* a-SiO2/a-HfO2 interface with Dy–Ti oxide interlayer (cation ratio 50:50): ML-r2SCAN (remark: a learned potential made the glass; this method failed a lab check; the HfO2 is largely crystalline) V_th shift -0.193 V